Q: What does ML-r2SCAN+rVV10 give for RuZnLuH7 [P21/c, monoclinic]?
A: The cohesive energy Ec is 3.27 eV atom⁻¹.